Estimated by a model fitted to DFT

At the surrogate HSE level, vacancy-mediated Y diffusion on the Hf sublattice in polar orthorhombic HfO2 (space group Pca21, #29) (-5 charge state) shows a migration barrier of 2.81 eV.
At the ML-predicted HSE level, Pd on Si's site next to interstitial Mn in diamond cubic Si (space group Fd-3m) shows a binding energy (positive if they attract) (Pd_Si(0) + Mn_i(+1) → Pd_Si–Mn_i(+1)) of 1.29 eV.
According to ML-HSE, a Cr interstitial defect complexed with Al at the Si position in 4H-SiC (remark: shallow levels aren't counted) has a transition level above valence band (0/-1) of 3.02 eV.
According to surrogate HSE, a vacancy of N next to a vacancy of N in wurtzite AlN (space group P63mc) (remark: shallow levels aren't counted) has a transition level above valence band (+4/+3) of 0.56 eV.
At the ML-estimated HSE level, a N interstitial defect complexed with Li at the Al position in theta-Al2O3 shows a binding energy (positive if they attract) (Li_Al(-1) + N_i(+1) → Li_Al–N_i(0)) of 2.61 eV.